{"formula": "tetragonal BiNbTa2", "sg": "P42/mmc, no. 131", "xc": "ML-DFT-r2SCAN", "Debye temperature [K]": 285}
{"formula": "orthorhombic Ga6La3HO14", "sg": "Cmc21, no. 36", "xc": "ML-DFT-r2SCAN", "net magnetic moment [μB per atom]": 0.000}
{"formula": "BaSrZrCu4Pd2Pt", "sg": "Amm2", "xc": "ML-DFT-r2SCAN", "remark": "probably metallic, and in good metals electrons carry most of the heat", "minimum lattice thermal conductivity [W/(m K)]": 0.582}
{"formula": "tetragonal Ti2Y3N6", "sg": "I4/mmm, no. 139", "xc": "ML-DFT-r2SCAN", "lowest plasmon [eV]": 1.9}
{"formula": "orthorhombic ZnAuCaSr", "sg": "Amm2, no. 38", "xc": "ML-DFT-r2SCAN", "permittivity at 633 nm (ε1)": -9.1}
{"formula": "orthorhombic AlLa2Sb", "sg": "Amm2, no. 38", "xc": "ML-DFT-r2SCAN", "Debye temperature [K]": 253}
{"formula": "orthorhombic CaSr3S4", "sg": "Cmmm, no. 65", "xc": "ML-r2SCAN+rVV10 shifted to the HSE06 gap", "birefringence at 589 nm": 0.0012}
{"formula": "In(101)/ScPd3(111), fit 3", "xc": "ML-r2SCAN+rVV10", "contact potential [eV]": -0.57}
{"formula": "orthorhombic CrBIr3Rh", "sg": "Pmm2, no. 25", "xc": "ML-DFT-r2SCAN", "interband ε2 (1.25 eV)": 48.0}
{"formula": "Fm-3m LiI(100) on P42/nmc HfO2(100)", "xc": "ML-r2SCAN+rVV10", "shortest distance across [Å]": 1.88}
{"formula": "BaCr2Sc3", "sg": "P6/mmm", "xc": "ML-DFT-r2SCAN", "plasmonic quality −ε1/ε2 at 633 nm": 0.12}
{"formula": "hexagonal AgPdLa", "sg": "P-62m, no. 189", "xc": "ML-DFT-r2SCAN", "lowest plasma frequency [eV]": 3.03}
{"formula": "Nb3Ir on InGaAs2(001)", "xc": "ML-r2SCAN with HSE06 band edges", "remark": "this method failed a lab check", "hole barrier [eV]": 0.55}
{"formula": "RbFeRhO6", "sg": "P312", "xc": "ML-r2SCAN+U", "elastic constant (C13) [GPa]": 23}
{"formula": "monoclinic TaHfMg2", "sg": "P21/m, no. 11", "xc": "ML-DFT-r2SCAN", "formation energy with spin-orbit coupling [eV/atom]": 0.07}
{"formula": "orthorhombic Co2ZnTi4B", "sg": "Cmc21, no. 36", "xc": "ML-DFT-r2SCAN", "interband ε2 (1.5 eV)": 28.5}